Surrogate-model predictions

We ran ML-r2SCAN meta-GGA on interstitial vanadium diffusion in calcium fluoride (Fm$\bar{3}$m) (fluorite-type, q = +1) and found that its migration barrier is 1.62 eV.
When the nearest-neighbour pair of interstitial N and a single Si atom replacing W in 2H-WSe2 (P63/mmc) is calculated with estimated HSE06, the binding energy of the +1 complex is 1.43 eV.
When a nearest-neighbor pair of In on the Zr site and Ge at a Zr site in monoclinic ZrO2 (P21/c) is calculated with estimated HSE06 (remark: shallow levels aren't counted), the 0/-1 level, VBM-referenced is 0.86 eV.
When one N atom in an interstitial position and a single H interstitial side by side in wurtzite AlN is calculated with ML-predicted HSE06, the fixed-charge binding energy for H_i(-1) + N_i(-3) → H_i–N_i(-4) is -0.71 eV.